Compound	Space group	Case	Theory	Result
O15P5RbSn2	No. 7	-	ML-r2SCAN shifted to the HSE06 gap	onset of direct absorption at 10 per μm 5.57 eV
O4SmV	No. 13	-	ML-HSE	electronic polarisability 9.4 Å³ per formula unit
Cu2MgW2Cl12	Ama2	-	ML-r2SCAN+rVV10	cohesive energy 3.65 eV/atom
Co2Gd3Ru	No. 131	-	ML-r²SCAN	unscreened plasma energy of free electrons 3.19 eV
Mg4O9Sb2	No. 165	-	ML-r2SCAN+U shifted to the HSE06 gap	onset of direct absorption at 10 per μm 5.55 eV
Ga3Ni5	No. 65	-	ML-r²SCAN	elastic constant (C66) 111.9 GPa
Au3RuSi4Te2	No. 115	-	ML-r²SCAN	hydrostatic bulk modulus 96 GPa
(210)-oriented AgO2Rh surface	No. 33	from the bulk band edges	ML-HSE	electron affinity 4.48 eV
Lu12BiSb2Te9	Pm-3n	-	ML-r2SCAN+rVV10	Poisson ratio 0.284
orthorhombic SrGd2O4(100) covered by hexagonal Hf5Al3N(10-10)	-	-	ML-r2SCAN+rVV10	interface dipole 3.25 eV
InAs/Al0.9375Ga0.0625As0.8125Sb0.1875 heterojunction on a (001) InP substrate	-	-	ML-HSE06 with spin–orbit coupling	estimated second layer's gap 1.51 eV
(100)-oriented O5Sr3V surface	No. 74	-	ML-r²SCAN	filled surface states above valence top 0.285 eV
O7Sn2Sr3	No. 139	at T = 300 K	ML-r²SCAN	median free path (heat carriers) 6.3 nm
MgNi4O5	P63/mmc	-	ML-r2SCAN+U shifted to the HSE06 gap	direct absorption at 589 nm 0.0 per μm
(110)-oriented Ag2BaSe2SiTe2 surface	No. 42	-	ML-r2SCAN+rVV10	estimated gap at face 0.72 eV
CsSe2Tb	No. 166	-	ML-r2SCAN and r2SCAN+rVV10	birefringence 0.194